Compound, Space group, Method, Result
Ta2BeO6, #60, ML-r2SCAN, direction-averaged coefficient of linear thermal expansion (CLTE) at 300 K 4.6 ×10⁻⁶ K⁻¹
AlSbO4, #109, "ML-r2SCAN, quasi-harmonic to first order", r²SCAN orientation-averaged coefficient of linear thermal expansion at 300 K 4.5 ×10⁻⁶ K⁻¹
Ta5ZrC2, #25, "ML-r2SCAN, quasi-harmonic to first order", r²SCAN orientation-averaged coefficient of linear thermal expansion at 300 K 4.9 ×10⁻⁶ K⁻¹
Cu2Pt6Ni, #69, ML-r2SCAN, direction-averaged coefficient of linear thermal expansion (CLTE) at 300 K 10.3 ×10⁻⁶ K⁻¹
SrHfGa2O6, #167, ML-r2SCAN, direction-averaged coefficient of linear thermal expansion (CLTE) at 300 K 5.1 ×10⁻⁶ K⁻¹
Al2TiZr2, #127, "ML-r2SCAN, quasi-harmonic to first order", r²SCAN orientation-averaged coefficient of linear thermal expansion at 300 K 8.0 ×10⁻⁶ K⁻¹
Nb2Pt5O12, #12, ML-r2SCAN, direction-averaged coefficient of linear thermal expansion (CLTE) at 300 K 4.2 ×10⁻⁶ K⁻¹
Lu2AlP3, P-3m1, ML-r2SCAN, direction-averaged coefficient of linear thermal expansion (CLTE) at 300 K 10.3 ×10⁻⁶ K⁻¹
LuNaRbK2Sb3, #14, "ML-r2SCAN+rVV10, quasi-harmonic to first order", r²SCAN orientation-averaged coefficient of linear thermal expansion at 300 K 23.9 ×10⁻⁶ K⁻¹
Y4DyLaN6, #164, "ML-r2SCAN, quasi-harmonic to first order", r²SCAN orientation-averaged coefficient of linear thermal expansion at 300 K 9.6 ×10⁻⁶ K⁻¹
C6H3KN8O9, #2, "ML-r2SCAN, quasi-harmonic to first order", r²SCAN orientation-averaged coefficient of linear thermal expansion at 300 K 27.0 ×10⁻⁶ K⁻¹
BaCo2Si13Pd4, #14, ML-r2SCAN, direction-averaged coefficient of linear thermal expansion (CLTE) at 300 K 9.3 ×10⁻⁶ K⁻¹